Estimates, from a fitted model

For each compound: ML-estimated volume per atom [Å^3]; ML-estimated shear modulus [GPa]; ML-estimated highest phonon frequency [cm⁻¹]; ML-estimated enthalpy of formation from the elements [eV atom⁻¹]; ML-estimated melting temperature T_m [K]
MgRbAsO$_{4}$ = 16.2 24 924 -2.26 1331
ZnEr$_{2}$SrO$_{5}$ = 13.0 72 676 -3.30 2056
KCr2P2H6C2O10 = 11.1 22 2778 -1.63 892
Cd$_{3}$Se$_{2}$Cl$_{2}$ = 26 13 255 -0.94 1012
AlCr$_{4}$Se$_{8}$ = 21 32 364 -0.78 1429
CuNbCs$_{2}$S$_{4}$ = 31 10 459 -1.23 1199
SnPH4C5O3F (P21/c) = 12.2 9 3192 -0.74 546
Pd$_{3}$OF$_{2}$ = 12.8 33 572 -0.88 1097
Na$_{11}$Si$_{2}$Ga$_{3}$B$_{6}$O$_{23}$ = 11.6 31 1384 -2.50 1306
KNa9As4Se2S9 = 24 11 394 -0.95 813
Sr5CaSc2O8F2 = 15.0 56 673 -3.55 2109
RbMn2Ru2C4Cl2O24 = 16.5 13 1651 -1.11 644
K$_{2}$H$_{2}$RuOF$_{5}$ = 13.8 13 1679 -2.14 703
RbReTe$_{0.5}$S$_{3.5}$ = 28 9 478 -0.68 904
W6H20F14Se9 = 14.1 9 2590 -1.02 477
MgCsCO$_{3}$F = 14.6 29 1478 -2.51 1168